1. Na2RuOBr5 [Pnma], (201) facet, from the bulk band edges: ML-r2SCAN+rVV10 electron affinity 5.8 eV
2. Ba13Sb4Pd8 [Fd-3m]: ML-r2SCAN meta-GGA reflectance (450 nm) 40 %
3. BiAlWO6 [P3]: ML-r2SCAN meta-GGA total infrared intensity 11481 km/mol
4. CaHgSe2 [P3m1], (10-10) facet, from the bulk band edges: ML-r2SCAN+rVV10 electron affinity 4.7 eV